Machine-learning estimates, not calculations

Calculations on a nearest-neighbor K_i–V_O pair in m-HfO2 with ML-hybrid DFT (HSE06) (remark: shallow levels aren't counted) yield an ε(0/-1) − Ev of 5.2 eV.
With ML-predicted hybrid DFT (HSE06), we obtain for a nearest-neighbor F_P–B_In pair in zinc-blende InP in F-43m, cubic (remark: shallow levels aren't counted) an ε(+2/0) − Ev of 0.98 eV.
With ML-predicted hybrid DFT (HSE06), we obtain for a nearest-neighbor Li_i–P_Zr pair in zircon (ZrSiO4) (remark: shallow levels aren't counted) an ε(+2/0) − Ev of 4.08 eV.
With ML-estimated hybrid DFT (HSE06), we obtain for a nearest-neighbor Se_O–F_O pair in alpha-quartz SiO2 in P3_221, trigonal (remark: shallow levels aren't counted) an ε(+1/-1) − Ev of 5.01 eV.
Calculations on Mn on Hf's site next to a vacancy of Hf in HfSiO4 in I41/amd with ML-predicted hybrid DFT (HSE06) (remark: shallow levels aren't counted) yield an ε(0/-1) − Ev of 1.65 eV.
With estimated hybrid DFT (HSE06), we obtain for Ga on Se's site next to interstitial Cu in zinc-blende ZnSe in F-43m (remark: shallow levels aren't counted) an ε(+2/+1) − Ev of 0.19 eV.
With ML-predicted hybrid DFT (HSE06), we obtain for a nearest-neighbor Na_La–Ag_Al pair in rhombohedral LaAlO3 (remark: shallow levels aren't counted) an ε(+1/0) − Ev of 0.27 eV.
Calculations on a nearest-neighbor Zn_Ga–Ta_Ga pair in zinc-blende GaAs with ML-hybrid DFT (HSE06) (remark: shallow levels aren't counted) yield an ε(0/-1) − Ev of 1.22 eV.
Calculations on a nearest-neighbor P_O–B_Mg pair in B1 MgO with surrogate hybrid DFT (HSE06) (remark: shallow levels aren't counted) yield an ε(+6/+4) − Ev of 0.26 eV.
Calculations on a nearest-neighbor Hf_Al–As_N pair in wurtzite AlN with ML-hybrid DFT (HSE06) (remark: shallow levels aren't counted) yield an ε(+1/0) − Ev of 4.57 eV.
With surrogate hybrid DFT (HSE06), we obtain for K on Ga's site next to interstitial Ni in wurtzite GaN in P63mc (remark: shallow levels aren't counted) an ε(-1/-2) − Ev of 2.93 eV.
Calculations on a nearest-neighbor Sr_Sn–Ga_Sn pair in tetragonal rutile SnO2 with ML-hybrid DFT (HSE06) (remark: shallow levels aren't counted) yield an ε(+1/0) − Ev of 0.5 eV.